Predictions of a model fitted to DFT (not first-principles results).

ZnCoNi6 (R3m) | ML-DFT-r2SCAN | elastic stiffness C13 113 GPa
Mg2Al2Se3Te2 (P-3m1) | ML-r2SCAN+rVV10 | elastic stiffness C13 13 GPa
Cu2As10Au12SeS5 (C2/m) | ML-r2SCAN+rVV10 | elastic stiffness C13 64 GPa
CuSr<sub>3</sub>Te<sub>2</sub>O<sub>9</sub> (P-3m1, No. 164) | ML-DFT-r2SCAN | elastic stiffness C13 83 GPa